Note: every value here is a machine-learned estimate of the named method's result; none was calculated or measured. Some random noise has been added.

The surrogate r2SCAN segregation energy (final minus initial energy as the dopant leaves the semiconductor interior for the best interface site) for an extra W atom between lattice sites at the Ge(111) face beneath a layer of Mo2B (relaxed from COD 1511240) (remark: an idealized interface) is -3.62 eV.
[surrogate HSE06] The binding energy (drop in energy from two distant neutral defects to one neutral pair) for one Sc atom in an interstitial position with C on the Te sublattice as its nearest neighbour in zinc-blende ZnTe is 3.2 eV.
For the nearest-neighbour configuration of substitutional Co on the W site and an added N atom on top of the layer in monolayer WSe2, the pair stabilization energy (energy saved by combining two neutral defects into a neutral complex) expected from surrogate HSE06 is 1.3 eV.
Turning to the Sn(100)-on-MoN(0001) (δ-MoN structure) interface carrying 4.4 S atoms per square nanometre (remark: this method has passed no lab check, and failed one on pairs that react), the surrogate r2SCAN+rVV10 work of adhesion (energy per area to part the interface into relaxed surfaces, leaving the impurity where the energy is lower) amounts to about 0.75 J/m2.
Modelling F at an interstitial site as a nearest neighbour of Ru on the Sn sublattice in litharge-type SnO (remark: all defects neutral) with surrogate HSE06, one finds that the pair binding energy is about 1.1 eV.
If surrogate HSE06 is used for an extra S atom on the monolayer paired with an extra Ta atom on the monolayer at nearest-neighbour distance in monolayer MoSe2, the resulting neutral-pair binding energy is 2.0 eV.
The entry for the defect in Ge (Fd-3m) made by adding a single Hf interstitial to a vacancy with one Zn on neighbouring lattice sites records the surrogate HSE06 sequential binding energy (energy with which the preformed neutral cluster holds one further neutral interstitial) as 3.1 eV.
If surrogate HSE06 is used for ZnTe containing Cu at an interstitial site and O at a site normally held by Te as nearest neighbours, the resulting pair stabilization energy (energy saved by combining two neutral defects into a neutral complex) is 0.7 eV.
Surrogate HSE06 binding energy (drop in energy from two distant neutral defects to one neutral pair) for the first-neighbour pair formed by a single B interstitial and substitutional Mg on the Zr site in monoclinic ZrO2: 6.32 eV.
Turning to one Na atom in an interstitial position adjacent to substitutional Na in germanium, the surrogate HSE06 binding energy (separated minus paired, all defects neutral) amounts to about 2.1 eV.
For the relaxed separation work for Mo(110) bonded to SrO-ended SrTiO3(001) (cubic perovskite structure) with H at an areal density of 8.2 nm^-2 in between (remark: this method failed a lab check: a work of adhesion's change between two substrates), the surrogate r2SCAN+rVV10 value is about 0.9 J/m2.
For reference, the surrogate HSE06 neutral-pair binding energy (positive when the pair is more stable than its separate neutral parts) for rutile TiO2 containing the Pd_i defect and the Li_i defect as nearest neighbours is 0.6 eV.
System: the nearest-neighbour configuration of interstitial Ag and Pt occupying one Ge site in SiGe (F-43m); functional: surrogate HSE06; pair dissociation energy (energy needed to split the neutral pair into isolated neutral defects): 1.0 eV.
